Read every value below as a machine-learned estimate of what the stated method would give, not as a calculation or measurement. Some random noise has been added.

With exchange and correlation described by surrogate HSE06, the neutral-pair binding energy (positive when the pair is more stable than its separate neutral parts) for bixbyite Y2O3 containing substitutional In on the Y site and the O vacancy as nearest neighbours is 0.93 eV.
For the pair binding energy (neutral charge states, negative if unbound) of a complex of the Ti_i defect and H substituting for Te at nearest-neighbour separation in ZnTe, surrogate HSE06 yields about 1.5 eV.
Method: surrogate HSE06; property: complex binding energy (sum of the two neutral formation energies minus that of the neutral pair); structure: the nearest-neighbour pair of the P_Zn substitutional defect and one Ru atom in place of a host Zn atom in wurtzite ZnO; value: 1.0 eV.
Based on surrogate HSE06, the pairing energy (isolated neutral defects minus neutral pair, positive if bound) for the nearest-neighbour configuration of Zr substituting for B and a single N interstitial in zinc-blende BAs is estimated at 2.00 eV.
The surrogate HSE06 prediction for the pair binding energy (energy of the isolated neutral defects minus that of the neutral pair) of F substituting for O with substitutional H on the O site as its nearest neighbour in Y2O3 is about 2.3 eV.
The table lists the surrogate HSE06 pair dissociation energy (energy needed to split the neutral pair into isolated neutral defects) for the nearest-neighbour pair of Sb occupying one Si site and the Si monovacancy in 4H-SiC as 2.7 eV.
In surrogate HSE06, the neutral-pair binding energy (positive when the pair is more stable than its separate neutral parts) associated with a single N interstitial adjacent to Te substituting for N in β-Si3N4 is 3.6 eV.
